# Predictions of a model fitted to DFT for materials that may not exist (not first-principles results)

According to ML-DFT (r2SCAN), amorphous SiO2/HfO2 with an oxide layer of 75% Sn and 25% Sm (remark: a learned potential made the glass; this method failed a lab check; the HfO2 is largely crystalline) has a Vth shift of -0.137 V. According to an ML model of a dielectric-dependent hybrid + spin-orbit coupling, NaTa0.25Sb0.75O3/SrSn0.75Ti0.25O3 on KTaO3(001) (remark: this method failed a lab check) has a valence band offset ΔEv (positive if lower in the second layer) of -0.16 eV. According to ML-hybrid DFT (HSE06), monoclinic Ag19Te21S2Cl3O15 (P21/c, No. 14) has an estimated bandgap of 1.07 eV. According to ML-HSE06 + spin-orbit coupling, Ge0.96875Sn0.03125/Si0.09375Ge0.90625 on GaAs(110) (remark: this method failed a lab check) has a conduction band offset ΔEc (positive if lower in the first layer) of 0.04 eV. According to ML-r²SCAN and PBEsol+U, tetragonal Ag2FeGaS4 (I-42m, No. 121) has a static dielectric constant ε0 of 12.4. According to ML-r²SCAN+rVV10, trigonal Sr2MgAu3As4 (P3m1, No. 156) has an ωp of 3.37 eV. According to ML-GW (G0W0 from HSE06), Cd2ZnS3 (Cmc21) has an estimated bandgap of 3.06 eV. At the ML-r²SCAN with hybrid band edges level, an a-Sn0.8Zr0.2O2/Ge7Sn gate stack (remark: a learned potential made the glass; this method failed a lab check) shows a conduction band discontinuity (insulator relative to the semiconductor) of 0.28 eV. At the ML-DFT (r2SCAN) level, Mo–N glass (69 at.% Mo and 31 at.% N) (remark: a learned potential made the glass) shows a formation energy of -0.08 eV per atom. At the ML-PBEsol + spin-orbit coupling level, tetragonal ScPt8 (I4/mmm, No. 139) shows an intrinsic resistivity at 300 K of 14.6 μΩ cm. At the ML-r²SCAN+rVV10 level, MAX-phase Ti2AlN (0001)/tetragonal ZnGeAs2 (100) (remark: this method failed a lab check) shows a work of separation per unit area of 3.23 J m-2. According to ML-DFT (r2SCAN), the (2-10) triclinic VNi4Pt4 surface (P1, No. 1) has a specific surface energy of 1.95 J m-2.